| Compound | Functional | Unrelaxed work of separation [J/m²] |
|---|---|---|
| 1L WSSe (S side down) contacted by IrO$_{2}$(110) | ML-r2SCAN+rVV10 | 0.54 |
| 1L WSi$_{2}$N$_{4}$ contacted by Pd(110) | ML-r2SCAN+rVV10 | 0.77 |
| monolayer antimonene on PdBi2 | ML-r2SCAN+rVV10 | 0.35 |
| 1L MoSe$_{2}$ contacted by Pb(111) | ML-r2SCAN+rVV10 | 0.43 |
| 1L α-In$_{2}$Se$_{3}$ (tetrahedral In down) contacted by NbS$_{2}$ | ML-r2SCAN+rVV10 | 0.26 |
| monolayer MoSi2N4 on Nb(100) | ML-r2SCAN+rVV10 | 0.83 |
| monolayer HfS2 on Sc(0001) | ML-r2SCAN+rVV10 | 2.69 |
| monolayer MoSe2 on Cd(10-10) | ML-r2SCAN+rVV10 | 0.43 |
| 1L TiS$_{3}$ contacted by W(111) | ML-r2SCAN+rVV10 | 5.54 |
| 1L WSSe (Se side down) contacted by Ag(111) | ML-r2SCAN+rVV10 | 0.61 |
| monolayer GeSe on Cu(111) | ML-r2SCAN+rVV10 | 1.21 |
| 1L GaSe contacted by ZrC(100) | ML-r2SCAN+rVV10 | 0.48 |
| 1L WSi$_{2}$N$_{4}$ contacted by VN(100) | ML-r2SCAN+rVV10 | 0.43 |
| 1L MoSe$_{2}$ contacted by 1T-TaS$_{2}$ | ML-r2SCAN+rVV10 | 0.34 |
| monolayer PdS2 on NiAl(110) | ML-r2SCAN+rVV10 | 1.73 |
| 1L ZrSe$_{3}$ contacted by NiTe$_{2}$ | ML-r2SCAN+rVV10 | 0.35 |
| 1L InSe contacted by TiTe$_{2}$ | ML-r2SCAN+rVV10 | 0.25 |
| 1L SnS contacted by Ni(100) | ML-r2SCAN+rVV10 | 2.76 |
| monolayer Bi2Te3 on Sn(100) | ML-r2SCAN+rVV10 | 0.40 |
| monolayer MoSSe (S side down) on Al(100) | ML-r2SCAN+rVV10 | 0.49 |
| 1L WSSe (S side down) contacted by Rh(111) | ML-r2SCAN+rVV10 | 1.43 |
| monolayer PtTe2 on VSe2 | ML-r2SCAN+rVV10 | 0.32 |
| 1L MoS$_{2}$ contacted by NiAl(110) | ML-r2SCAN+rVV10 | 0.82 |
| 1L MoTe$_{2}$ contacted by NbS$_{2}$ | ML-r2SCAN+rVV10 | 0.37 |